| crystal | symmetry | method | interband ε2 (5 eV) |
|---|---|---|---|
| La₆Mg₈Ga₆Pt₅Au | Amm2, #38 | ML-r2SCAN meta-GGA | 7.02 |
| AlZr₃Au | Pmn2₁, #31 | ML-r2SCAN meta-GGA | 8.13 |
| TcGaCr₄Si₂ | P6̄m2, #187 | ML-r2SCAN meta-GGA | 11.9 |
| Pd₄Tl₃ | R3̄, #148 | ML-r2SCAN meta-GGA | 6.10 |
| La₅In₃Ag₃SnPt₂ | Cmcm, #63 | ML-r2SCAN meta-GGA | 7.36 |
| PrCoGa₃ | C2/c, #15 | ML-r2SCAN meta-GGA | 10.0 |
| Sc₂Rh₃In | P4/mmm, #123 | ML-r2SCAN meta-GGA | 13.6 |
| Au₂RhMn | P2₁/m, #11 | ML-r2SCAN meta-GGA | 6.23 |
| Fe₇Al₈ | P4/mmm, #123 | ML-r2SCAN meta-GGA | 10.4 |
| Eu10TiZn2Pd8Pt4 | Pmc21 | ML-r2SCAN meta-GGA | 5.87 |
| MoZn2Ge3 | Pmc21 | ML-r2SCAN meta-GGA | 14.1 |
| Sc3Cu2BiPd6 | P-6c2 | ML-r2SCAN meta-GGA | 8.44 |
| Y3CoC4 | C2/m | ML-r2SCAN meta-GGA | 6.19 |
| HgIn₄As₄S | R3m, #160 | ML-r2SCAN+rVV10 | 9.8 |
| Hf₄NiZn₃ | P4/mmm, #123 | ML-r2SCAN meta-GGA | 8.41 |
| CaMgCo₃AsC₂ | R3̄m, #166 | ML-r2SCAN meta-GGA | 7.54 |
| CaAg₅Zn₂ | Immm, #71 | ML-r2SCAN meta-GGA | 4.03 |
| Pt₃InSb₂ | Cmcm, #63 | ML-r2SCAN meta-GGA | 7.66 |
| MgCoIn₄ | Pmma, #51 | ML-r2SCAN meta-GGA | 4.61 |
| Zr₃AsRh₄ | P4/mmm, #123 | ML-r2SCAN meta-GGA | 13.3 |
| Sr₂Au₂Ru₃ | C2/m, #12 | ML-r2SCAN meta-GGA | 5.49 |
| BaKBr | P21/m | ML-r2SCAN+rVV10 | 1.03 |
| Ba₅Sn₄ | C2/m, #12 | ML-r2SCAN meta-GGA | 5.14 |
| VWRhPd | Pmmm, #47 | ML-r2SCAN meta-GGA | 10.2 |
| ZrNi3Zn9 | C2/m | ML-r2SCAN meta-GGA | 7.52 |
| Ca₆SnBiSb₂PSe₃ | C2/m, #12 | ML-r2SCAN+rVV10 | 7.33 |
| Sc₇Ti₇InGe₄₂Au₂ | P3̄1m, #162 | ML-r2SCAN meta-GGA | 10.7 |
| WMgAgPt | I4̄m2, #119 | ML-r2SCAN meta-GGA | 8.14 |
| Ca₂Rh₃AgIn₄ | P4̄m2, #115 | ML-r2SCAN+rVV10 | 4.36 |
| Ti₁₆PtSi₃₁ | C2, #5 | ML-r2SCAN meta-GGA | 16.7 |
| Rh₃PdAl₅ | P6̄2m, #189 | ML-r2SCAN meta-GGA | 7.84 |
| Ca₉VIn₁₂Rh₈ | P6̄, #174 | ML-r2SCAN meta-GGA | 5.30 |